Output of a DFT surrogate for possibly hypothetical materials (not calculations):

Interstitial H in Cs2(NO3)Br [Imm2] was studied in an ML model of the study of a defect (r²SCAN, against HSE06's band edges) (remark: further charges may be stable), where its energy of formation of the defect with the Fermi energy at the gap centre, in the growth limit that favours it equals 1.48 eV. Within ML-HSE06, AlNa$_6$S$_{11}$SbTaY [P-1] is found to have an ion-clamped dielectric constant of 4.98. Within ML-DD-RSH-CAM, interstitial Li in LiHgP [P4/nmm] (remark: further charges may be stable) is found to have a transition level ε(0/+) measured from the VBM of 0.67 eV. The (11-20) surface of NaLiBeF4 [P63] was studied in ML-r2SCAN, where its ionization energy equals 8.56 eV. Within ML-r²SCAN+rVV10, AlAsCdSe [R3m] is found to have a bulk elastic modulus of 65 GPa. Au(111) on TaSi2(10−11) (C40 structure) was studied in ML-r²SCAN+rVV10 (remark: this method failed a lab check), where its work of separation (WoS) equals 2.67 J/m^2. GeHfNb$_4$O$_{14}$ [C2/m] was studied in ML-r²SCAN+rVV10, where its estimated band gap E$_g$ equals 2.76 eV. CsFr$_3$O$_6$Te$_2$ [C222$_1$] was studied in ML-r²SCAN+rVV10, where its effective mass (holes) equals 5.4 m₀. Within ML-r2SCAN, Ru$_4$Sb$_{12}$Sr [I-42m] is found to have a bare plasma frequency ω$_{pl}$ of 1.48 eV. Within ML-r²SCAN+rVV10, Cs4Sn2AtIBr6 [P-1] is found to have an effective mass (holes) of 0.33 m₀. Within an ML model of the study of adsorption in HSE06 (starting from r²SCAN's structures), Mo$_2$Si$_3$Ti$_3$(0001) [P6$_3$/mcm] is found to have a nitrogen adsorption energy calculated with the HSE06 hybrid functional of -2.33 eV. Within ML-RPBE, LuMnO$_2$(001) [P2$_1$/m] is found to have a nitrogen adsorption energy calculated with the RPBE functional of 0.26 eV. Within ML-HSE06, C$_4$H$_8$N$_2$O$_6$U [I4/mmm] is found to have an ion-clamped dielectric constant of 2.60. the Al$_{0.6875}$In$_{0.3125}$N/Zn$_{0.625}$Mg$_{0.375}$O heterojunction grown on ZnO(0001) was studied in ML-HSE06 with spin–orbit coupling (remark: this method failed a lab check), where its valence band step from the second layer to the first layer equals 0.21 eV. glassy indium zinc tin oxide (In$_{0.55}$Zn$_{0.36}$Sn$_{0.09}$O$_{1.365}$) was studied in ML-r²SCAN+rVV10 (remark: a learned potential made the glass), where its Young's modulus equals 107 GPa. Se on As's site in InAs [F-43m] was studied in ML-HSE06 (remark: further charges may be stable), where its transition level ε(0/+) measured from the VBM equals 0.42 eV. La$_5$Pt$_6$ [Cmmm] was studied in ML-r2SCAN, where its electrical resistivity at 300 K equals 38.1 micro-ohm cm. IrNa$_3$Nd$_2$S$_6$(001) [C2/m] was studied in ML-r2SCAN, where its E$_{surf}$ equals 0.55 J/m^2. the rhombohedral IrF$_3$(01-12)/rhombohedral LaAlO$_3$(0001) interface was studied in ML-r²SCAN+rVV10 with HSE06 band edges, where its valence band step from the substrate to the film equals 1.37 eV. Within ML-r²SCAN with HSE06 band edges, an In-on-P antisite (In$_{P}$) in In$_7$P$_8$Tl [F-43m] (in the growth limit that most favours this defect) (remark: further charges may be stable) is found to have a formation energy with the Fermi level at midgap of 2.27 eV. Within ML-r²SCAN+U, Ba$_2$F$_6$Mn [P-3m1] (remark: without LO-TO splitting) is found to have a highest phonon wavenumber at q = 0 (without LO–TO splitting) of 428 1/cm. glassy titanium silicon zirconium oxide (Si/(Ti+Si+Zr) = 0.11, Zr/(Ti+Si+Zr) = 0.05) was studied in ML-r2SCAN (remark: a learned potential made the glass), where its total dielectric constant (electronic + ionic) equals 25.2. amorphous Ga59Sn32In9 oxide was studied in ML-r²SCAN+rVV10 (remark: a learned potential made the glass), where its formation energy E$_f$ equals -1.89 eV atom⁻¹. amorphous Mg48Sc46Si6 oxide was studied in ML-r2SCAN (remark: a learned potential made the glass), where its estimated electronic band gap taking tail states into account equals 3.90 eV. Within ML-HSE06, Fr3Rb4KF8 [R-3m] is found to have an estimated band gap E$_g$ of 6.79 eV. O$_{11}$Pb$_3$Zr$_3$(110) [Pn-3] was studied in ML-r2SCAN, where its E$_{surf}$ equals 0.85 J/m^2. BaGeSc$_2$Zr(001) [P4/nmm] was studied in ML-r2SCAN, where its electron work function equals 2.01 eV. Within ML-r2SCAN, OSe$_2$Tl$_6$ [P-3m1] is found to have an enthalpy of formation of -0.48 eV atom⁻¹. Within ML-r²SCAN+U, PrScO4 [P21/c] is found to have an enthalpy of formation of -3.13 eV atom⁻¹. Within ML-r²SCAN+U, CoNi$_2$O$_6$Te [R3] is found to have an effective mass (holes) of 9.3 m₀. ordered Fe$_3$Ga$_{0.5}$Al$_{0.5}$(111) [Cmmm] was studied in ML-r2SCAN, where its electron work function equals 4.33 eV. Within ML-HSE06 with spin–orbit coupling, the InAs/ZnTe$_{0.75}$S$_{0.25}$ heterojunction grown on InAs(110) (remark: this method failed a lab check) is found to have a conduction band step from the first layer to the second layer of 0.98 eV.